Estimated by a model fitted to DFT

Task: estimate the ML-estimated r²SCAN+rVV10 result for Pmn21 WTe2(001) on Pmmm KAuO2(001) (remark: this method failed a lab check: work of separation).
Answer: ideal work of separation (W_sep) 0.24 J/m2

Task: estimate the ML-estimated r²SCAN+rVV10 result for HgIn (01-12) (R-3m) covered by ThN (100) (Fm-3m).
Answer: ideal work of separation (W_sep) 1.66 J/m2

Task: estimate the ML-estimated r²SCAN+rVV10 result for KTaO3 (110) (Pm-3m) covered by HfN (100) (Fm-3m) (remark: this method failed a lab check: work of separation).
Answer: ideal work of separation (W_sep) 1.84 J/m2

Q: What does ML-estimated r²SCAN+rVV10 give for LaYO3 (001) (Pnma) covered by Cu2HgSiTe4 (110) (I-42m)?
A: The ideal work of separation (W_sep) is 0.92 J/m2.

Q: What does ML-estimated r²SCAN+rVV10 give for P42/mnm IrO2(100) on Fm-3m TaN(100)?
A: The ideal work of separation (W_sep) is 4.44 J/m2.

Task: estimate the ML-estimated r²SCAN+rVV10 result for Ge (100) (Fd-3m) covered by Na2O (111) (Fm-3m).
Answer: ideal work of separation (W_sep) 0.4 J/m2

Q: What does ML-estimated r²SCAN+rVV10 give for La2GeI2 (0001) (R-3m) covered by Sb (0001) (R-3m) (remark: this method failed a lab check: work of separation)?
A: The ideal work of separation (W_sep) is 0.24 J/m2.

Task: estimate the ML-estimated r²SCAN+rVV10 result for P4/mmm Sr2Nb5O9(001) on Fd-3m Ti2C(110).
Answer: ideal work of separation (W_sep) 2.4 J/m2

Task: estimate the ML-estimated r²SCAN+rVV10 result for Ag (111) (Fm-3m) covered by LaZn (100) (Pm-3m).
Answer: ideal work of separation (W_sep) 2.12 J/m2

Q: What does ML-estimated r²SCAN+rVV10 give for InSb (110) (F-43m) covered by InI (010) (Cmcm)?
A: The ideal work of separation (W_sep) is 0.29 J/m2.

Q: What does ML-estimated r²SCAN+rVV10 give for P63/mcm Zr5Ge3(10-10) on P63/mmc MoS2(0001) (remark: this method failed a lab check: work of separation)?
A: The ideal work of separation (W_sep) is 1.91 J/m2.

Task: estimate the ML-estimated r²SCAN+rVV10 result for the W5Si3-type Mo5Si3 (101)/Sr (111) interface (remark: this method has passed no lab check, and failed one on pairs that react).
Answer: separation work 2.2 J/m2

Q: What does ML-estimated r²SCAN+rVV10 give for NbAs2 (001) (C2/m) covered by PtCoO2 (11-20) (R-3m)?
A: The ideal work of separation (W_sep) is 3.28 J/m2.

Q: What does ML-estimated r²SCAN+rVV10 give for F-43m CdS(110) on Fm-3m Li2Te(110)?
A: The ideal work of separation (W_sep) is 0.44 J/m2.

Task: estimate the ML-estimated r²SCAN+rVV10 result for the rhombohedral trifluoride-type AlF3 (11−20)/CuPd (110) interface (remark: this method failed a lab check: a work of adhesion's change between two substrates).
Answer: separation work 0.33 J/m2

Q: What does ML-estimated r²SCAN+rVV10 give for Rb2Te (111) (Fm-3m) covered by Zr2Ni (110) (I4/mcm) (remark: this method failed a lab check: work of separation)?
A: The ideal work of separation (W_sep) is 0.67 J/m2.